In place of calculations or measurements, all entries below give a machine-learned model's estimate of what the named method would yield. Some random noise has been added.

For a system consisting of an interface between NbS and Si(001) containing a single Ni interstitial (remark: an idealized interface), the estimated r2SCAN interfacial dopant segregation energy is -1.5 eV.
In the case of amorphous Ta0.7Ga0.3O2.2 on Si(001) with an interstitial Ru atom at the interface (remark: an idealized interface; a learned potential made the glass), the segregation energy (energy change on moving the dopant from inside the semiconductor to its most stable interface site) from estimated r2SCAN is about 0.92 eV.
Note on S occupying one Si site at the Si(001) face beneath a layer of BaSi6 (remark: an idealized interface): segregation energy with estimated r2SCAN is -3.2 eV.
When an interstitial S atom next to Ru on a host lattice site in silicon is treated with estimated HSE06, the binding energy (neutral pair relative to its separate neutral parts, positive if bound) is 1.28 eV.
Next is a single B atom replacing Si at the interface of amorphous La2O3 on Si(001) (remark: an idealized interface; a learned potential made the glass), where estimated r2SCAN puts the segregation energy (minimum dopant energy over interface sites minus its energy within the semiconductor) at about -0.5 eV.
Entry for the complex formed when Ag at an interstitial site joins a vacancy decorated with three Be on adjacent substitutional sites in silicon: estimated HSE06 interstitial trapping energy (energy before capture minus energy after, neutral charge states throughout) = about 3.6 eV.
For a defect pair in monolayer MoSe2 with one Bi atom in place of a host Mo atom next to substitutional Sn on the Mo site, the pair dissociation energy (energy needed to split the neutral pair into isolated neutral defects) expected from estimated HSE06 is about 1.1 eV.
The value we adopt for the estimated r2SCAN interfacial segregation energy (energy at the preferred interface site, taking the semiconductor interior as zero) of one Al atom in place of a host Si atom at the interface between amorphous Dy0.6Hf0.4O1.7 and SiGe3(001) (remark: an idealized interface; a learned potential made the glass) is about -0.05 eV.
Estimated pairing energy (isolated neutral defects minus neutral pair, positive if bound) for the nearest-neighbour pair of P on the Mo sublattice and the Pd adatom in monolayer MoTe2 (estimated HSE06): about 3.12 eV.
For a system consisting of a single Ca atom replacing Al and the Pd_i defect side by side in AlAs (F-43m), the estimated HSE06 pair stabilization energy (energy saved by combining two neutral defects into a neutral complex) is 1.7 eV.
According to estimated HSE06, the neutral binding energy (referenced to the two isolated neutral defects, positive if pairing is favoured) for Bi at a site normally held by Si with Ag substituting for Ge as its nearest neighbour in SiGe (F-43m) equals 1.6 eV.
Next is substitutional S where Pb meets Si(110) (remark: an idealized interface), where estimated r2SCAN puts the dopant segregation energy at about -2.6 eV.
At the estimated r2SCAN level, the impurity-modified work of separation for B-ended aluminium diboride-type HfB2(0001) covered first with a sheet density of 4.5e14 Cr atoms per cm² and then with Al3Sc(111) (remark: not checked against measurements) is 2.8 J/m².
